compound & symmetry & method & result \\
\hline
monoclinic Ca₂Sn₂As₃Sb & No. 5 & ML-r2SCANh & ε∞ 11.2 \\
monoclinic Sc₂SnF₈ & No. 12 & ML-HSE & ε∞ 2.88 \\
triclinic Sr(OH)F·4H₂O & No. 2 & ML-r2SCAN and r2SCAN+rVV10 & ε∞ 2.25 \\
monoclinic RbCuAl(PO₄)₂ & No. 14 & ML-HSE & ε∞ 2.56 \\
KSr2IO6 & P21/c & ML-HSE & ε∞ 2.95 \\
monoclinic LaYAl₂O₆ & No. 14 & ML-r²SCAN & high-frequency dielectric constant ε∞ (r2SCAN) 4.01 \\
trigonal Tm₂O₂S & No. 164 & ML-r²SCAN & ε∞ 4.72 \\
Li2Ti2VN5 & C2 & ML-r2SCANh & ε∞ 9.9 \\
orthorhombic HoCdRhO₄ & No. 74 & ML-r²SCAN & high-frequency dielectric constant ε∞ (r2SCAN) 5.40 \\
Cr2SnSe5 & P-1 & ML-HSE & ε∞ 10.2 \\
tetragonal YScFeTeO₈ & No. 140 & ML-r²SCAN & ε∞ 5.33 \\
Zn3Fe3SbSi2O14 & P321 & ML-HSE & ε∞ 3.48 \\
tetragonal Mg₂ZnP₂ & No. 122 & ML-r2SCAN and r2SCAN+rVV10 & ε∞ 8.3 \\
monoclinic C₇H₇BN₂O & No. 14 & ML-GGA-PBEsol & ε∞ 3.05 \\
Ba12Zn3CdS16 & Cm & ML-HSE & ε∞ 4.70 \\
tetragonal LaYTiO₅ & No. 123 & ML-HSE & ε∞ 4.05 \\